Machine-learning estimates, not calculations

α-quartz SiO2 (P3221), Li on the Si site next to a Be_i interstitial / ML-estimated HSE06 (remark: shallow levels aren't counted) / transition level above valence band (-1/-3): 6.79 eV
rutile SnO2, C_O substitution paired with carbon substituting for tin / surrogate HSE06 / binding energy with pair and constituents neutral: 3.21 eV
ZrSiO4 (I41/amd), Ti occupying one Zr site and Li at an interstitial site on neighbouring sites / ML-predicted HSE06 / pair binding energy for a Fermi level at mid-gap: 0.25 eV
β-Ga2O3 (C2/m), Ti_Ga-Ga_i complex / estimated HSE06 / binding energy (positive if they attract) (Fermi level at the host's own trapped hole's level): -0.92 eV
Si2N2O (Cmc21), Ni interstitial with the P_Si substitutional defect as its nearest neighbour / ML-predicted HSE06 / binding energy evaluated at the valence band's top: -1.23 eV
Hf0.5Zr0.5O2 in hafnia's polar orthorhombic form, with Hf and Zr in alternate (001) planes, Ge occupying one Zr site in the first coordination shell of the V_Hf defect / ML-HSE06 (remark: shallow levels aren't counted) / E_C − ε(-2/-4): 3.68 eV
BN, diffusing I interstitials in the +3 charge state, zinc-blende / ML-estimated r2SCAN / energy barrier for diffusion (excluding formation): 3.83 eV
wurtzite ZnO (P63mc), As-on-O substitution adjacent to Ta occupying one Zn site / estimated HSE06 (remark: shallow levels aren't counted) / +3/+2 ionization level above the VBM: 0.15 eV
LiTaO3 (R3c), Ge on interstitial sites carrying total charge 0, rhombohedral / surrogate r2SCAN / migration barrier: 0.84 eV
beta-Si3N4 (P63/m), Cd on the Si sublattice adjacent to Y at a site normally held by Si / surrogate HSE06 / fixed-charge binding energy for Cd_Si(-2) + Y_Si(-1) → Cd_Si–Y_Si(-3): -1.1 eV
wurtzite BeO, Ga-on-Be substitution adjacent to an interstitial Cl atom / estimated HSE06 (remark: shallow levels aren't counted) / E(-2/-4) − E_VBM: 9.22 eV
2H-WSe2, In_W-Ta_W complex / ML-estimated HSE06 (remark: shallow levels aren't counted) / charge transition level (0/-1) below the conduction band minimum: 1.23 eV
4H-SiC (P63mc), Be-on-Si substitution and one Sn atom in place of a host C atom on neighbouring sites / ML-estimated HSE06 (remark: shallow levels aren't counted) / thermodynamic charge transition level (0/-1) from the valence band: 1.61 eV
hafnon, HfSiO4, Y-on-Si substitution in the first coordination shell of one K atom in an interstitial position / ML-estimated HSE06 / binding energy (positive if they attract) (Fermi level at the conduction band's bottom): -0.2 eV
InGaZnO4 (P2/m, monoclinic), Fe atom occupying an In lattice site next to a vanadium interstitial, alloy with ordered site occupancy / estimated HSE06 hybrid DFT (remark: shallow levels aren't counted) / (2+/+) double donor level above the valence band: 2.32 eV
alpha-quartz GeO2 (P3121), Li on Ge's site next to interstitial Li / ML-estimated HSE06 / Fermi-level-dependent binding energy at the conduction band's bottom: 2.64 eV
HfO2 (P21/c), bromine migration by the vacancy mechanism, monoclinic, on O's site, paired with a vacancy of O, charge +1 / estimated r2SCAN / long-range migration barrier: 2.9 eV
wurtzite GaN, interstitial O atom in the first coordination shell of Ag occupying one Ga site / ML-predicted HSE06 / complex binding energy for total charge -2: 0.19 eV
zinc-blende SiGe, lithium atom at an interstitial site beside a Zn_Ge substitution, an ordered alloy / estimated HSE06 / binding energy (Fermi level at the conduction band's bottom): 0.87 eV
rutile TiO2, Ag-on-Ti substitution with Mg substituting for Ti as its nearest neighbour / surrogate HSE06 / binding energy in the neutral charge state: 0.57 eV
germanium, Mg at a site normally held by Ge next to the Mg_Ge substitutional defect / ML-predicted HSE06 / binding energy for all-neutral constituents: -0.08 eV
La2O3, Te substituting O and migrating via a O vacancy, q = -2, hexagonal / ML-r2SCAN / migration enthalpy: 3.21 eV
2H-MoS2 (P63/mmc), Se_S-F_i pair / estimated HSE06 / binding energy (positive if they attract) (between neutral defects): -0.03 eV
silicon, nearest-neighbour configuration of a single Mn interstitial and substitutional In on the Si site / ML-HSE06 / binding energy (positive if they attract) (In_Si(-1) + Mn_i(+1) → In_Si–Mn_i(0)): 0.71 eV
zinc-blende ZnSe, Ge interstitial carrying total charge +2 / ML-r2SCAN / diffusion barrier: 0.83 eV
YF3 (Pnma), N_F + V_F complex [-1], orthorhombic / surrogate r2SCAN / migration barrier: 0.91 eV
cubic Sc2O3, F on O's site next to interstitial Cu / ML-HSE06 / charge-neutral pair binding energy: 1.29 eV
bixbyite Y2O3, first-neighbour pair formed by one Mo atom in place of a host Y atom and Cu at an interstitial site / surrogate HSE06 / neutral complex dissociation energy: 1.12 eV
wurtzite AlN, interstitial vanadium diffusion, neutral / ML-DFT-HSE06 / migration barrier: 1.89 eV
sphalerite-type CdTe, Mo on the Cd sublattice and an extra C atom between lattice sites on neighbouring sites / ML-estimated HSE06 / binding energy (attraction positive) for Mo_Cd(+1) + C_i(0) → Mo_Cd–C_i(+1): 0.48 eV
alpha-Al2O3 (R-3c), interstitial Ni beside Li replacing an Al atom / surrogate HSE06 (remark: shallow levels aren't counted) / transition level for +1/0 relative to the VBM: 1.71 eV
ZnS, +2 state of the interstitial Co atom, zinc-blende / estimated HSE06 / migration barrier: 0.57 eV